# Predictions of a model fitted to DFT (not simulated directly)

| formula | symmetry | theory | remark | highest phonon wavenumber at q = 0 (without LO–TO splitting) [cm⁻¹] |
|---|---|---|---|---|
| Sc2HfO5 | Cmc21, no. 36 | ML-r²SCANh | without LO-TO splitting | 746 |
| Ca2SnO4 | Fd-3m | ML-r2SCAN | without LO-TO splitting | 660 |
| LaMnInCuSbS6 | P-1 | ML-r2SCAN | without LO-TO splitting | 326 |
| PbSeO3 | R3m, no. 160 | ML-r2SCAN | without LO-TO splitting | 754 |